{"formula": "a-Zn0.49In0.32Hf0.14Al0.05O1.325", "xc": "ML-r²SCAN+rVV10", "remark": "a learned potential made the glass", "energy of formation ΔE_f [eV/atom]": -2.09}
{"formula": "InxGa1−xAs (x = 0.375)/GaAs1−xPx (x = 0.0625), strained to In0.25Ga0.75As (001)", "xc": "ML-HSE06+SOC", "remark": "this method failed a lab check", "conduction-band edge of the second layer above that of the first layer [eV]": 0.30}
{"formula": "YNbO4 (yttrium niobate)", "sg": "P-1", "case": "at 300 K", "xc": "ML-r²SCAN", "phonon thermal conductivity of the isotopically pure crystal [W m-1 K-1]": 4.4}
{"formula": "a-La0.78Hf0.17Zr0.05O1.61", "xc": "ML-r²SCAN", "remark": "a learned potential made the glass", "ε(0)": 25.6}
{"formula": "a-Fe78H22 (mass density 1.626 g cm⁻³)", "xc": "ML-r²SCAN+rVV10", "remark": "a learned potential made the glass", "energy of formation ΔE_f [eV/atom]": 0.15}
{"formula": "As3 Be1 Ga3 Ni2 Te3", "sg": "Pmn21", "case": "Va_Be center, in the growth that favours it most", "xc": "ML-r²SCAN with HSE06 band edges", "remark": "further charges may be stable", "formation energy with the Fermi level at midgap [eV]": 0.67}
{"formula": "a-Ca0.51Si0.33La0.16O1.41", "xc": "ML-r²SCAN+rVV10", "remark": "a learned potential made the glass", "density (d) [g cm⁻³]": 3.58}
{"formula": "Pd5In3 on β-Ga2O3(100)", "xc": "ML-r²SCAN", "interface energy [J m⁻²]": 1.40}
{"formula": "a-Hf0.87Ta0.08Nb0.05O2.065", "xc": "ML-r²SCAN+rVV10", "remark": "a learned potential made the glass", "energy of formation ΔE_f [eV/atom]": -3.62}
{"formula": "amorphous Ga12Se45S43", "xc": "ML-HSE", "remark": "a learned potential made the glass", "predicted band gap excluding tail states [eV]": 2.05}
{"formula": "a-As23Ge22Te55", "xc": "ML-r²SCAN+rVV10", "remark": "a learned potential made the glass", "energy of formation ΔE_f [eV/atom]": 0.08}
{"formula": "P1 Sc3 Se1", "sg": "P63/m", "xc": "ML-r²SCAN", "bulk modulus K [GPa]": 85}
{"formula": "SrGa2O4 (strontium gallate)", "sg": "Pnma", "case": "(112) surface", "xc": "ML-GGA-PBEsol", "surface energy σ [J m⁻²]": 1.02}
{"formula": "ZrO2 (zirconia)", "sg": "C2/m", "case": "H_i center", "xc": "ML-HSE", "remark": "further charges may be stable", "trap level E_t − E_v (1+/0) [eV]": 4.41}
{"formula": "Ba4GeSb4", "sg": "P-43n", "xc": "ML-r²SCAN+rVV10", "m_h [m₀]": 0.84}
{"formula": "a-Al0.37Y0.29Sc0.25La0.09O1.5", "xc": "ML-r²SCAN+rVV10", "remark": "a learned potential made the glass", "density (d) [g cm⁻³]": 4.33}
{"formula": "S5 Zn3 Zr1", "sg": "C2/m", "xc": "ML-r²SCAN", "ε_elec from r2SCAN": 6.75}
{"formula": "In0.375Al0.3125Ga0.3125P/GaAs0.0625P0.9375 on AlAs0.9375P0.0625(110)", "xc": "ML-HSE06+SOC", "remark": "this method failed a lab check", "valence-band edge of the first layer above that of the second layer [eV]": -0.32}
{"formula": "In (indium)", "sg": "I4/mmm", "case": "dilute Zn impurity", "xc": "ML-r²SCAN", "impurity solution energy relative to its pure element [eV]": 0.41}
{"formula": "CdPt on an a-HfO2 substrate", "xc": "ML-r²SCAN", "remark": "a learned potential made the glass; this method failed a lab check", "effective work function of the metal on the dielectric [eV]": 4.26}
{"formula": "a-Si0.73Sr0.27O1.73", "xc": "an ML model of a learned potential", "mass per unit volume [g cm⁻³]": 2.89}
{"formula": "Ge(100) on a SnS2(0001) substrate", "xc": "ML-r²SCAN+rVV10 with HSE06 band edges", "valence-band edge of the film above that of the substrate [eV]": 1.73}
{"formula": "LaSn", "sg": "Cmcm", "case": "La and Sn on each other's sites, charge: 0", "xc": "ML-r²SCAN", "E_f (close antisite pair) [eV]": 3.38}
{"formula": "Ba3 O6 Pt1 Zn1", "sg": "R-3c", "case": "K_Ba center, in the growth that favours it most", "xc": "ML-r²SCAN with HSE06 band edges", "remark": "further charges may be stable", "formation energy with the Fermi level at midgap [eV]": -0.97}